{"formula": "In3Cu3Se2S4", "sg": "#2", "xc": "ML-r²SCAN+rVV10", "shear modulus [GPa]": 23}
{"formula": "Cr12Ni2Sb10As3", "sg": "#25", "xc": "ML-DFT-r2SCAN", "shear modulus [GPa]": 49}